Estimates, from a fitted model

For each compound: ML-estimated transverse sound velocity v_T [m/s]; ML-estimated Debye temperature [K]
Eu6 Ge1 N8 Sr2 Zn3 2655 320
IF3 1407 170
Ge0.97Si0.03Br4 1146 110
Cu2.92SbAg0.08Se4 1979 240
Ru3 Si1 3334 430
Na5GeP3 2690 320